The numbers that follow are not calculations or measurements: all are machine-learned estimates of what the specified method would give. Some random noise has been added.

We consider a Li interstitial next to a Br substitutional in α-Ge, for which the ML-HSE06 binding energy of the complex (isolated defects minus complex) for neutral pair from neutral constituents is 1.20 eV.
The short answer is that the ML-HSE06 attachment energy (one extra neutral interstitial joining a neutral cluster, positive if bound) for an extra Cu atom between lattice sites added to a vacancy decorated with four S on adjacent substitutional sites in diamond-cubic Ge (Fd-3m) is about 1.50 eV.
Next is the In-As pair (InSi–AsSi) in zinc blende SiGe (chemically ordered alloy), where ML-HSE06 puts the binding energy (positive if they attract) (between neutral defects) at 1.25 eV.
Next is the vacancy-dopant cluster P2MgV in diamond-cubic germanium (Fd-3m, cubic), where ML-HSE06 puts the total binding energy (neutral cluster relative to all its separate neutral parts, positive if bound) at 4.6 eV.
Entry for a single P2ZnV defect in diamond-cubic Ge (Fd-3m, cubic): ML-HSE06 total binding energy (fully separated minus clustered, neutral charge states throughout) = 3.7 eV.
Within ML-HSE06, the binding energy (neutral defects, positive means attraction) for the bismuth–molybdenum complex (Bi(Si)–Moᵢ) in diamond cubic Si (Fd3̄m, cubic) comes to 0.1 eV.
